* orthorhombic Ni₅Ag₂BiIrO₁₃ [Pmma]: ML-HSE06 hybrid DFT predicted band gap 0.0 eV
* monoclinic Al₂GeS₄ (1 0 0) [C2/m], from the bulk band edges: ML-HSE06 hybrid DFT ionization energy 5.2 eV
* hexagonal Al₂In₃Co₁₀Si₆Pd₄ [P6̄m2]: ML-r2SCAN meta-GGA phonon-limited resistivity at 300 K 23 μΩ cm
* monoclinic CaHf₄S₈ [C2/m]: ML-HSE06 hybrid DFT predicted band gap 0.0 eV
* a-SiO₂/a-HfO₂ heterostructure with a ternary oxide interlayer of 75 cation% Mg and 25 cation% Mo: ML-r2SCAN meta-GGA (remark: a learned potential made the glass; this method failed a lab check; the HfO2 is largely crystalline) threshold shift -0.28 V
* hexagonal Hf [P6₃/mmc], isolated Ni solute atom: ML-r2SCAN meta-GGA heat of solution from its element 0.7 eV
* monoclinic SrAl₂H₈ [C2/m]: ML-r2SCAN meta-GGA energy of formation -0.3 eV/atom
* monoclinic FrErTiAs₂O₉ [C2/c]: ML-PBE0 static permittivity 13
* ScFe₂ contact to O-terminated diamond(110): ML-r2SCAN with HSE06 band edges (remark: this method failed a lab check) electron barrier 3.6 eV
* Pd₂Ga contact to 4H-SiC(0001̄): ML-r2SCAN with HSE06 band edges (remark: this method failed a lab check) electron barrier 1.2 eV
* Mo₂N contact to O-terminated diamond(001): ML-r2SCAN with HSE06 band edges (remark: this method failed a lab check) electron barrier 3.4 eV
* orthorhombic ZnCoAlO₄ [Imma]: ML-r2SCAN and HSE06 static permittivity 9
* cubic Ni₂TiO₄ (1 0 0) [Fd3̄m], from the bulk band edges: ML-r2SCAN+U ionization energy 7.2 eV
* hexagonal Y₃MgAlS₇ [P6₃]: ML-HSEsol (remark: without LO-TO splitting) top optical phonon 503 cm-1
* perovskite GdScO₃(100) deposited on trigonal SiO₂(101̄0): ML-r2SCAN+rVV10 with HSE06 band edges (remark: 4f levels left out) valence offset (film less substrate) 1.6 eV
* triclinic C₁₄H₁₇ClN₂OS₂ [P1̄]: ML-HSE06 hybrid DFT predicted band gap 3.7 eV
* Fe4Rh3Ir9 [P4/mmm], (113) surface: ML-r2SCAN meta-GGA surface energy 2.5 J/m2
* BBiON glass (32.7 at.% B, 9.2 at.% Bi, 48.8 at.% O and 9.3 at.% N): ML-r2SCAN+rVV10 (remark: a learned potential made the glass) formation energy -2.0 eV/atom
* tetragonal BeSnP₂ [I4̄2d], Be-site Ni (NiBe): an ML model of the study of a defect (r2SCAN, against HSE06's band edges) (remark: further charges may be stable) defect's formation energy in mid-gap, under the growth that favours it 1.2 eV
* ScB2 on diamond(001): ML-r2SCAN with HSE06 band edges (remark: this method failed a lab check) electron barrier 4.1 eV
* Au(001) coating on BaWO₄(101) (scheelite type): ML-r2SCAN+rVV10 with HSE06 band edges electron barrier 3.6 eV
* hexagonal Sc [P6₃/mmc], isolated Sn solute atom: ML-r2SCAN meta-GGA heat of solution from its element -1.8 eV
* two-layer TaCoTe₂: ML-r2SCAN+rVV10 (remark: this method failed a lab check) work of separation 0.37 J/m²
* tetragonal BaSrTi₂O₆(100) [perovskite (110)] covered by cubic SrN₂O₆(110): ML-r2SCAN+rVV10 (remark: this method failed a lab check) work of separation 0.8 J/m²
* monoclinic C₁₃H₁₁N [P2₁], N self-interstitial (Nᵢ): ML-r2SCAN with HSE06 band edges (remark: further charges may be stable) transition level above valence band (0/-1) 2.7 eV
* Pb₀.₅Ba₀.₅HfO₃/Pb₀.₅Sr₀.₅HfO₃ heterostructure on SrSnO₃(001): an ML model of a dielectric-dependent hybrid + spin-orbit coupling (remark: this method failed a lab check) electron barrier from the first layer into the second 0.3 eV
* a-Al₂O₃/W₃Cr interface: ML-r2SCAN meta-GGA (remark: a learned potential made the glass; this method failed a lab check) effective work function 4.0 eV
* tetragonal Y₂TiRh₄Ge₃ (1 1 0) [P4̄m2]: ML-r2SCAN meta-GGA work function 3.7 eV
* monoclinic Ba₂Sr₄Ca₃W₃O₁₈ [P2₁/c], O vacancy defect (VO): ML-DD-RSH-CAM (remark: further charges may be stable) transition level above valence band (+1/0) 5.1 eV
* trigonal Sc₂Zr₄Pb₂C₅ (0001) [P3̄m1]: ML-r2SCAN meta-GGA work function 4.8 eV
* Cu(001) coating on CaMoO₄(112) (scheelite type): ML-r2SCAN+rVV10 with HSE06 band edges electron barrier 0.6 eV
* rhombohedral Ni₃Se₂(101̄1)/hexagonal GaN(101̄0) contact: ML-r2SCAN+rVV10 with HSE06 band edges (remark: this method failed a lab check) electron barrier 1.4 eV